Machine-learning estimates, not calculations

- cubic V3Sb(110) on fcc palladium(110): estimated r2SCAN+rVV10 work of separation 5.95 J/m^2
- δ-Ni2Si(100) on tetragonal copper aluminum diselenide (101): estimated r2SCAN+rVV10 (remark: this method failed a lab check: work of separation) work of separation 1.65 J/m^2